Surrogate-model predictions

ML-DFT (r2SCAN) run on YF₃ in Pnma, Brᵢ migration, orthorhombic, 1- charge state finished: migration barrier = 0.88 eV
ML-predicted DFT (r2SCAN) run on Ga2O3 in C2/m, In migration by the interstitial mechanism, β-phase, charge +1 finished: migration barrier = 0.88 eV
ML-DFT (r2SCAN) run on SiC in P6₃mc, vacancy-assisted diffusion of substitutional Sn on C sites, 4H, 2- charge state finished: migration barrier = 4.61 eV
ML-DFT (r2SCAN) run on C in Fd-3m, Sᵢ migration, diamond-cubic, 2- charge state finished: migration barrier = 4.03 eV